Estimates, from a fitted model

Columns: ML-estimated electron affinity [eV]; ML-estimated band gap [eV]; ML-estimated energy of formation [eV/at.]; ML-estimated thermal conductivity [W/(cm K)]; ML-estimated high-frequency dielectric constant
CdAgSbTeS2: 3.96 1.39 -0.34 0.00378 9
BrCl3: 4.27 2.70 -0.15 0.0106 3.9
Sb2Te2.9S0.1 (No. 166): 4.46 0.30 -0.12 0.0109 47
KCdC3N3O3: 1.78 4.72 -0.75 0.0168 2.6
GeO: 3.72 1.97 -1.4 0.064 6.1
potassium hafnium fluoride K5HfF9: -0.50 9.60 -3.5 0.0179 1.9
BaLi2PbS4: 3.80 2.19 -1.3 0.0164 5.1
manganese phosphide MnP3: 4.34 0.35 -0.35 0.101 18